A machine-learned model estimated all of the following values to approximate the stated functional; they are not calculations or measurements. Some random noise has been added.

Note on S substituting for Si at the plane of contact between Nb6C5 (relaxed from COD 1536531) and Si(111) (remark: an idealized interface): solute segregation energy (energy with the dopant at its preferred interface site less that with it in the semiconductor) with ML-r2SCAN is about -2.97 eV.
The ML-HSE06 prediction for the pair binding energy (neutral charge states, negative if unbound) of an extra Zn atom on the monolayer directly beside a vacancy left by a missing Mo atom in monolayer MoSe2 is 3.9 eV.
For rhombohedral perovskite-type LaAlO3(11-20) coated with K(110), with P at 10.7 atoms per nm² at the boundary (remark: this method failed a lab check: a work of adhesion's change between two substrates), the work of adhesion (energy per area to part the interface into relaxed surfaces, leaving the impurity where the energy is lower) expected from ML-r2SCAN+rVV10 is about 0.35 J/m2.
Checked the ML-r2SCAN+rVV10 relaxed work of separation (impurity left on the energetically preferred surface) for the Mo(110)-on-ε-TaN-type TaN(11-20) interface carrying 8.9 Cl atoms per square nanometre (remark: this method has passed no lab check, and failed one on pairs that react) and got 0.3 J/m².
The predicted work of adhesion (energy per area to part the interface into relaxed surfaces, leaving the impurity where the energy is lower) for the Sn(100)-on-Al-ended V2AlC(0001) (211 MAX structure) interface carrying N at a coverage of 0.25 ML (remark: not checked against measurements), using ML-r2SCAN, is about 0.9 J/m2.
System: a vacancy decorated with two As on adjacent substitutional sites in silicon with an extra vanadium atom between lattice sites attached; functional: ML-HSE06; trapping energy (energy released when the neutral cluster binds one more neutral interstitial): about 2.67 eV.
In the case of Ru (hcp) on SiGe(001) with an extra Hf atom between lattice sites at the interface (remark: an idealized interface), the interface segregation energy (lowest-energy interface site minus semiconductor bulk site) from ML-r2SCAN is about -3.6 eV.
The ML-r2SCAN value of the dopant segregation energy (best interface site relative to the semiconductor interior, negative if the interface is preferred) for the Na/Si(110) interface with S on the Si sublattice (remark: an idealized interface) is -3.10 eV.
In this work, the work of adhesion (energy per area to part the interface into relaxed surfaces, leaving the impurity where the energy is lower) for the Al(111)/B-ended aluminium diboride-type TaB2(0001) interface after the addition of a sheet density of 5.2e14 C atoms per cm² (remark: this method has passed no lab check, and failed one on pairs that react) at the ML-r2SCAN+rVV10 level is about 2.2 J/m².
The short answer is that the ML-HSE06 binding energy for Nb substituting for N immediately neighbouring a single Co interstitial in orthorhombic Si2N2O (remark: all defects neutral) is 1.25 eV.
For the O interstitial held at a vacant site bordered by two In in substitutional positions in germanium (remark: all defects neutral), the binding energy of the added interstitial expected from ML-HSE06 is 1.8 eV.
We consider an extra Zn atom between lattice sites with Pt on the Zr sublattice as its nearest neighbour in ZrSiO4 (I41/amd) (remark: all defects neutral), for which the ML-HSE06 binding energy is 6.1 eV.
Checked the ML-HSE06 pair binding energy for the Ta interstitial directly beside Pd on a host lattice site in Si (Fd-3m) (remark: all defects neutral) and got 2.0 eV.
Estimated energy of segregation (dopant at the optimal interface site minus dopant in the semiconductor) for interstitial O placed at the Gd5Si3 (relaxed from COD 1533596)-on-Si(111) interface (remark: an idealized interface) (ML-r2SCAN): about -2.1 eV.
For a system consisting of Pd at an interstitial site as a nearest neighbour of the F_i defect in SiGe, the ML-HSE06 pair binding energy (neutral charge states, negative if unbound) is 0.87 eV.
